Estimates from a network trained on simulations for materials that may not exist.

* AlN(101̄0)/K₂PtCl₄(001) junction: ML-r2SCAN+rVV10 with HSE06 band edges valence band discontinuity ΔE_v (positive if higher in AlN) 0.2 eV
* NaCl(110)/Ba₂OTe(001) junction: ML-r2SCAN+rVV10 with HSE06 band edges valence band discontinuity ΔE_v (positive if higher in NaCl) -3.1 eV
* C2/c CaGa4O7(20-1) on R-3c LaAlO3(01-12): ML-r2SCAN+rVV10 with HSE06 band edges valence band discontinuity ΔE_v (positive if higher in CaGa₄O₇) -1.1 eV
* R-3 ZnPdF6(01-12) on R-3m Bi2Te3(0001): ML-r2SCAN+rVV10 with HSE06 band edges valence band discontinuity ΔE_v (positive if higher in ZnPdF₆) -3.5 eV
* P-4m2 InGaSb2(001) [zincblende (100)] on P42/mmc NiS(110): ML-r2SCAN+rVV10 with HSE06 band edges valence band discontinuity ΔE_v (positive if higher in InGaSb₂) 1.0 eV
* Xe(100)/CuInS₂(101) junction: ML-r2SCAN+rVV10 with HSE06 band edges valence band discontinuity ΔE_v (positive if higher in Xe) -2.4 eV
* P4/nmm Bi2OS2(001) on P4/nmm SnO(001): ML-r2SCAN+rVV10 with HSE06 band edges valence band discontinuity ΔE_v (positive if higher in Bi₂OS₂) -0.9 eV
* CaBr₂(110)/Lu₂SiO₅(111̄) junction: ML-r2SCAN+rVV10 with HSE06 band edges valence band discontinuity ΔE_v (positive if higher in CaBr₂) 0.6 eV
* P-3m1 SnS2(0001) on Pm-3m CsAu(110): ML-r2SCAN+rVV10 with HSE06 band edges valence band discontinuity ΔE_v (positive if higher in SnS₂) -2.4 eV
* Na₂Te(110)/Sb₂S₃(100) junction: ML-r2SCAN+rVV10 with HSE06 band edges valence band discontinuity ΔE_v (positive if higher in Na₂Te) 0.2 eV
* AlSb(110)/c-BN(110) junction: ML-r2SCAN+rVV10 with HSE06 band edges valence band discontinuity ΔE_v (positive if higher in AlSb) 2.6 eV
* Ag₂GeS₃(100)/Xe(111) junction: ML-r2SCAN+rVV10 with HSE06 band edges valence band discontinuity ΔE_v (positive if higher in Ag₂GeS₃) 2.1 eV
* P4mm PbTiO3(210) on P-3c1 Mg4Nb2O9(0001): ML-r2SCAN+rVV10 with HSE06 band edges valence band discontinuity ΔE_v (positive if higher in PbTiO₃) 1.9 eV
* BeO(101̄0)/NaYS₂(0001) junction: ML-r2SCAN+rVV10 with HSE06 band edges valence band discontinuity ΔE_v (positive if higher in BeO) -4.2 eV
* Sb₂Te₂Se(0001)/BaGeO₃(001) junction: ML-r2SCAN+rVV10 with HSE06 band edges valence band discontinuity ΔE_v (positive if higher in Sb₂Te₂Se) 2.3 eV
* Fe₂O₃(011̄2)/Ca₂V₂O₇(001) junction: ML-r2SCAN+rVV10 with HSE06 band edges valence band discontinuity ΔE_v (positive if higher in Fe₂O₃) 1.4 eV
* Sr₄P₂O(101)/NaInSe₂(011̄2) junction: ML-r2SCAN+rVV10 with HSE06 band edges valence band discontinuity ΔE_v (positive if higher in Sr₄P₂O) 1.3 eV
* K₂SO₄(010)/cubic C(110) junction: ML-r2SCAN+rVV10 with HSE06 band edges valence band discontinuity ΔE_v (positive if higher in K₂SO₄) -2.0 eV
* RuTe₂(100)/WSe₂(0001) junction: ML-r2SCAN+rVV10 with HSE06 band edges valence band discontinuity ΔE_v (positive if higher in RuTe₂) -0.4 eV
* F-43m AgI(110) on F-43m InAs(110): ML-r2SCAN+rVV10 with HSE06 band edges valence band discontinuity ΔE_v (positive if higher in AgI) -0.7 eV
* B₄C(010)/PbBr₂(101) junction: ML-r2SCAN+rVV10 with HSE06 band edges valence band discontinuity ΔE_v (positive if higher in B₄C) 1.0 eV
* SrF₂(111)/Nb₂O₅(100) junction: ML-r2SCAN+rVV10 with HSE06 band edges valence band discontinuity ΔE_v (positive if higher in SrF₂) -1.9 eV
* Na₂O(110)/SnO(001) junction: ML-r2SCAN+rVV10 with HSE06 band edges valence band discontinuity ΔE_v (positive if higher in Na₂O) -1.3 eV
* RuP₂(010)/Rb₂Se(111) junction: ML-r2SCAN+rVV10 with HSE06 band edges valence band discontinuity ΔE_v (positive if higher in RuP₂) -0.6 eV
* BaCu₂O₂(001)/GaP(100) junction, lattice match 2: ML-r2SCAN+rVV10 with HSE06 band edges valence band discontinuity ΔE_v (positive if higher in BaCu₂O₂) -0.7 eV
* Ba₃MgNb₂O₉(101̄2)/SrS(100) junction: ML-r2SCAN+rVV10 with HSE06 band edges valence band discontinuity ΔE_v (positive if higher in Ba₃MgNb₂O₉) -1.7 eV
* InGaN₂(100) [wurtzite (11-20)]/ZnP₂(001) junction: ML-r2SCAN+rVV10 with HSE06 band edges valence band discontinuity ΔE_v (positive if higher in InGaN₂) -0.4 eV
* R-3m NaTlO2(10-14) on I41/a CaMoO4(112): ML-r2SCAN+rVV10 with HSE06 band edges valence band discontinuity ΔE_v (positive if higher in NaTlO₂) 1.3 eV
* SrY₂O₄(001)/AgCd₂GaS₄(100) junction: ML-r2SCAN+rVV10 with HSE06 band edges valence band discontinuity ΔE_v (positive if higher in SrY₂O₄) -1.0 eV
* Ca₃Ti₂O₇(100)/KLuS₂(0001) junction: ML-r2SCAN+rVV10 with HSE06 band edges valence band discontinuity ΔE_v (positive if higher in Ca₃Ti₂O₇) -1.7 eV
* Cmcm MgTi2O5(001) on Ama2 Ba2SnS4(010): ML-r2SCAN+rVV10 with HSE06 band edges valence band discontinuity ΔE_v (positive if higher in MgTi₂O₅) -1.4 eV
* PbS(110)/Bi₂In₄S₉(001) junction, lattice match 2: ML-r2SCAN+rVV10 with HSE06 band edges valence band discontinuity ΔE_v (positive if higher in PbS) 1.3 eV